Predictions of a model fitted to DFT for materials that may not exist (not first-principles results)

With ML-HSE06 + spin-orbit coupling, we obtain for the GaAs/Al0.125Ga0.875As0.25P0.75 heterojunction, coherently strained to (001)-oriented Al0.3125Ga0.6875P (remark: this method failed a lab check) a VBO (GaAs relative to Al0.125Ga0.875As0.25P0.75) of 0.6 eV.

Calculations on the ZnO/AlSb heterojunction, coherently strained to (0001)-oriented ZnO with ML-HSE06 + spin-orbit coupling (remark: this method failed a lab check) yield a VBO (ZnO relative to AlSb) of -1.6 eV.

With ML-HSE06 + spin-orbit coupling, we obtain for the In0.25Ga0.75As0.6875Sb0.3125/GaSb heterojunction, coherently strained to (001)-oriented GaSb (remark: this method failed a lab check) a VBO (In0.25Ga0.75As0.6875Sb0.3125 relative to GaSb) of -0.2 eV.

With ML-HSE06 + spin-orbit coupling, we obtain for the AlxGa1−xSb (x = 0.875)/In0.125Ga0.875As0.125Sb0.875 heterojunction, coherently strained to (001)-oriented GaSb (remark: this method failed a lab check) a VBO (Al0.875Ga0.125Sb relative to In0.125Ga0.875As0.125Sb0.875) of -0.4 eV.

With ML-HSE06 + spin-orbit coupling, we obtain for Cd0.4375Mg0.5625Se0.625Te0.375/AlAs on Si(001) (remark: this method failed a lab check) a VBO (Cd0.4375Mg0.5625Se0.625Te0.375 relative to AlAs) of 0.0 eV.

Calculations on the In0.5Ga0.5As0.4375P0.5625/AlAs1−xPx (x = 0.1875) heterojunction, coherently strained to (110)-oriented GaAs with ML-HSE06 + spin-orbit coupling (remark: this method failed a lab check) yield a VBO (In0.5Ga0.5As0.4375P0.5625 relative to AlAs0.8125P0.1875) of 0.5 eV.

With ML-HSE06 + spin-orbit coupling, we obtain for the In0.1875Al0.5Ga0.3125P/InxAl1−xP (x = 0.125) heterojunction, coherently strained to (110)-oriented InP (remark: this method failed a lab check) a VBO (In0.1875Al0.5Ga0.3125P relative to In0.125Al0.875P) of 0.2 eV.

Calculations on AlAs/Si0.875Sn0.125 on GaAs(001) with ML-HSE06 + spin-orbit coupling (remark: this method failed a lab check) yield a VBO (AlAs relative to Si0.875Sn0.125) of -0.7 eV.

Calculations on the In0.125Al0.5Ga0.375P/CdS1−xTex (x = 0.375) heterojunction, coherently strained to (001)-oriented ZnTe with ML-HSE06 + spin-orbit coupling (remark: this method failed a lab check) yield a VBO (In0.125Al0.5Ga0.375P relative to CdS0.625Te0.375) of 0.3 eV.

With ML-HSE06 + spin-orbit coupling, we obtain for the AlxGa1−xN (x = 0.8125)/InxGa1−xN (x = 0.1875) heterojunction, coherently strained to (0001)-oriented AlN (remark: this method failed a lab check) a VBO (Al0.8125Ga0.1875N relative to In0.1875Ga0.8125N) of -1.0 eV.

Calculations on MgS0.125Se0.875/AlAs0.5Sb0.5 on InP(001) with ML-HSE06 + spin-orbit coupling (remark: this method failed a lab check) yield a VBO (MgS0.125Se0.875 relative to AlAs0.5Sb0.5) of -2.1 eV.

With ML-HSE06 + spin-orbit coupling, we obtain for the MgSe/AlxGa1−xAs (x = 0.5) heterojunction, coherently strained to (001)-oriented ZnSe (remark: this method failed a lab check) a VBO (MgSe relative to Al0.5Ga0.5As) of -1.6 eV.

With ML-HSE06 + spin-orbit coupling, we obtain for InAs/In0.4375Al0.5625As on InAs(001) (remark: this method failed a lab check) a VBO (InAs relative to In0.4375Al0.5625As) of 0.1 eV.

With ML-HSE06 + spin-orbit coupling, we obtain for In0.1875Al0.8125Sb/Al0.3125Ga0.6875Sb on GaSb(001) (remark: this method failed a lab check) a VBO (In0.1875Al0.8125Sb relative to Al0.3125Ga0.6875Sb) of -0.2 eV.

Calculations on In0.3125Al0.6875As0.1875P0.8125/Al0.0625Ga0.9375As0.8125Sb0.1875 on GaAs(110) with ML-HSE06 + spin-orbit coupling (remark: this method failed a lab check) yield a VBO (In0.3125Al0.6875As0.1875P0.8125 relative to Al0.0625Ga0.9375As0.8125Sb0.1875) of -1.0 eV.

Calculations on the Ge/AlxGa1−xAs (x = 0.3125) heterojunction, coherently strained to (001)-oriented GaAs with ML-HSE06 + spin-orbit coupling (remark: this method failed a lab check) yield a VBO (Ge relative to Al0.3125Ga0.6875As) of 0.8 eV.

With ML-HSE06 + spin-orbit coupling, we obtain for the In0.8125Ga0.1875As0.1875P0.8125/In0.625Ga0.375As0.9375P0.0625 heterojunction, coherently strained to (001)-oriented InAs0.125P0.875 (remark: this method failed a lab check) a VBO (In0.8125Ga0.1875As0.1875P0.8125 relative to In0.625Ga0.375As0.9375P0.0625) of -0.3 eV.

Calculations on the AlxGa1−xSb (x = 0.1875)/InAs heterojunction, coherently strained to (001)-oriented InP with ML-HSE06 + spin-orbit coupling (remark: this method failed a lab check) yield a VBO (Al0.1875Ga0.8125Sb relative to InAs) of 0.6 eV.

Calculations on the InxGa1−xP (x = 0.75)/AlxGa1−xP (x = 0.1875) heterojunction, coherently strained to (001)-oriented Al0.0625Ga0.9375As with ML-HSE06 + spin-orbit coupling (remark: this method failed a lab check) yield a VBO (In0.75Ga0.25P relative to Al0.1875Ga0.8125P) of 0.0 eV.

Calculations on the InxAl1−xP (x = 0.5)/GaAs1−xPx (x = 0.1875) heterojunction, coherently strained to (001)-oriented GaAs with ML-HSE06 + spin-orbit coupling (remark: this method failed a lab check) yield a VBO (In0.5Al0.5P relative to GaAs0.8125P0.1875) of -0.7 eV.

Calculations on Zn0.625Cd0.375Se/In0.875Al0.125As0.6875P0.3125 on Zn0.625Cd0.375Se(001) with ML-HSE06 + spin-orbit coupling (remark: this method failed a lab check) yield a VBO (Zn0.625Cd0.375Se relative to In0.875Al0.125As0.6875P0.3125) of -0.8 eV.

With ML-HSE06 + spin-orbit coupling, we obtain for MgS0.4375Se0.4375Te0.125/Al0.1875Ga0.8125As on GaAs(001) (remark: this method failed a lab check) a VBO (MgS0.4375Se0.4375Te0.125 relative to Al0.1875Ga0.8125As) of -1.3 eV.

Calculations on the In0.25Ga0.75P0.375Sb0.625/InxGa1−xAs (x = 0.3125) heterojunction, coherently strained to (001)-oriented InP with ML-HSE06 + spin-orbit coupling (remark: this method failed a lab check) yield a VBO (In0.25Ga0.75P0.375Sb0.625 relative to In0.3125Ga0.6875As) of 0.4 eV.

Calculations on InAs/Al0.5625Ga0.4375Sb on InP(001) with ML-HSE06 + spin-orbit coupling (remark: this method failed a lab check) yield a VBO (InAs relative to Al0.5625Ga0.4375Sb) of -0.5 eV.